NiTi₂SrO₆ (space group P1̄), La_Sr defect | ML-HSE (remark: further charges may be stable) | (+/0) level relative to the valence band maximum: 3.62 eV
NF₄(100) surface (space group P2₁/c), from the bulk band edges | ML-HSE | VBM depth below vacuum: 10.71 eV
1L ZrNCl in contact with In(001) | ML-r2SCAN+rVV10 | unrelaxed work of adhesion: 0.29 J/m^2
BiLiP₂S₆ (space group P1̄) | ML-HSE | predicted VBM–CBM gap: 2.54 eV
1L GaSe in contact with VTe₂ | ML-r2SCAN+rVV10 with HSE06 band edges (remark: this method failed a lab check) | Schottky barrier Φn: 1.42 eV
In₂LaKCs₄I₁₄ (space group R3̄) | ML-r2SCAN+rVV10 | enthalpy of formation: -1.38 eV per atom
La₀.₆B₀.₄O₁.₅/Ge₇Sn | ML-r2SCAN with hybrid band edges (remark: a learned potential made the glass; this method failed a lab check) | conduction band offset of La₀.₆B₀.₄O₁.₅ with respect to Ge₇Sn: 3.68 eV
SnTa₄Te₄(100) surface (space group Pbam) | ML-BEEF-vdW, on RPBE's structures | E_ads(H) from BEEF-vdW: 0.61 eV